Neural-network predictions for possibly hypothetical materials (not simulated directly).

BaSrC2Se2O8 (P-1) | ML-r2SCAN | largest phonon DOS gap 323 1/cm
Gd2Mo2O7 (I41/a) | ML-r2SCAN+U | largest phonon DOS gap 41 1/cm
YAu3O6 (C2/m) | ML-r2SCAN | largest phonon DOS gap 77 1/cm
YSbSe3 (R3m) | ML-r2SCAN+rVV10 | largest phonon DOS gap 0 1/cm
Sr2O(SO4) (C2/m) | ML-r2SCAN | largest phonon DOS gap 325 1/cm
La2RhIrAs2O2 (P-4m2) | ML-r2SCAN | largest phonon DOS gap 28 1/cm
Sr2Nb2O7 (Imma) | ML-r2SCAN | largest phonon DOS gap 60 1/cm
Rb2NaTlAu4S5 (Pmmn) | ML-r2SCAN | largest phonon DOS gap 84 1/cm
GaFe3O10 (Cmm2) | ML-r2SCAN | largest phonon DOS gap 327 1/cm
BaZnAsF (P4/nmm) | ML-r2SCAN | largest phonon DOS gap 0 1/cm
ZnNiCsO4 (C2/c) | ML-r2SCAN+U | largest phonon DOS gap 119 1/cm
Ba3CdO4 (Cmmm) | ML-r2SCAN | largest phonon DOS gap 3 1/cm